ML-r2SCAN meta-GGA predicts that the (131) BaRh5Sn3 surface [Cmcm, no. 63] has an E_surf of 1.3 J/m2.